## Ta2VC3 [Pnma], (0 0 1) face
ML-DFT-r2SCAN results
E_ads of CO (r2SCAN): -0.93 eV

## Sc2VMoO6 [R3], (01-15) surface
an ML model of the study of adsorption in HSE06 (starting from r²SCAN's structures) results
energy of adsorption of NH3 from the Heyd–Scuseria–Ernzerhof (HSE06) functional: -1.33 eV

## Sm4Zr3ScO8 [R-3m], (02-21) surface
ML-RPBE results
RPBE adsorption energy of Cl: -2.74 eV

## SrSmAlO4 [I4mm], (1 0 0) face
an ML model of the study of adsorption in HSE06 (starting from r²SCAN's structures) results
HSE06 adsorption energy of F: 0.19 eV

## CaCo2As2 [I4/mmm], (1 1 1) face
ML-DFT-r2SCAN results
E_ads of H2O (r2SCAN): -0.79 eV

## LiZn2ScS4 [P3m1], (11-20) face
ML-BEEF-vdW, on RPBE's structures results
energy of adsorption Ead of hydrogen at the BEEF-vdW level: 1.09 eV

## K6Na3AlSb4 [P6_3/mmc], (10-11) face
ML-RPBE results
RPBE adsorption energy of C: 4.09 eV

## Cu4Ni4Ag [I4/mmm], (101) surface
an ML model of the study of adsorption in HSE06+D4 (starting from r²SCAN's structures) results
E_ads of CO (HSE06+D4): -2.24 eV